Estimated by a model fitted to DFT

formula & theory & remark & work of separation [J/m²] \\
\hline
FePd(101) (P4/mmm) with a RhSi(110) (P2₁3) overlayer & surrogate r2SCAN+rVV10 & - & 3.16 \\
Fm-3m ThN(100) on Pnma GdGaO3(001) & surrogate r2SCAN+rVV10 & this method failed a lab check: work of separation & 2.09 \\
I4/mmm Ca4P2O(001) on P63mc BeO(11-20) & surrogate r2SCAN+rVV10 & - & 0.73 \\
Pt₂Si(100) (I4/mmm) with a WN(101̄0) (P6̄m2) overlayer & surrogate r2SCAN+rVV10 & - & 1.07 \\
P213 PdGa(110) on I4/mcm CoSn2(100) & surrogate r2SCAN+rVV10 & - & 2.24 \\
Zr(101̄1) (P6₃/mmc) with an Os(0001) (P6₃/mmc) overlayer & surrogate r2SCAN+rVV10 & - & 5.2 \\
HfRu(100) (Pm3̄m) with an Ag₂F(011̄1) (P3̄m1) overlayer & surrogate r2SCAN+rVV10 & - & 3.8 \\
ZrO₂(100) (P4₂/nmc) with a CaPtO₃(010) (Cmcm) overlayer & surrogate r2SCAN+rVV10 & - & 1.35 \\